Rough figures, taken from calculations and perturbed at random.

The binding energy E<sub>b</sub> (n-type limit, E<sub>F</sub> = E<sub>c</sub>, energy cost of separating the pair) for the F-Sn pair (FO–SnSi) in α-quartz silicon(IV) oxide (P3<sub>2</sub>21) (remark: the host may rearrange around F_O–Sn_Si(-1)), according to approximate HSE, is 0.99 eV.
The approximate HSE result for the binding energy E<sub>b</sub> (p-type limit, E<sub>F</sub> = E<sub>v</sub>, energy cost of separating the pair) of the O-O pair (O<sub>i</sub>–O<sub>i</sub>) in diamond cubic elemental silicon is about 0.24 eV.
Evaluating the binding energy E<sub>b</sub> (Si<sub>B</sub><sup>-1</sup> + Si<sub>B</sub><sup>+1</sup> → (Si<sub>B</sub>–Si<sub>B</sub>)<sup>0</sup>, energy cost of separating the pair) for the Si-Si pair (SiB–SiB) in c-boron nitride with approximate PBE0 gives 1.92 eV.
The approximate r²SCAN value of the binding energy E<sub>b</sub> (Ag<sub>Zn</sub><sup>0</sup> + Va<sub>Zn</sub><sup>+1</sup> → (Ag<sub>Zn</sub>–Va<sub>Zn</sub>)<sup>+1</sup>, energy cost of separating the pair) for Ag on Zn's site next to a vacancy of Zn in wurtzite ZnO (P63mc) is about -0.02 eV.
Entry for F on O's site next to N on O's site in cubic Sc2O3 (Ia-3): approximate r²SCAN binding energy E<sub>b</sub> (F<sub>O</sub><sup>+1</sup> + N<sub>O</sub><sup>-1</sup> → (F<sub>O</sub>–N<sub>O</sub>)<sup>0</sup>, energy cost of separating the pair) = 0.14 eV.
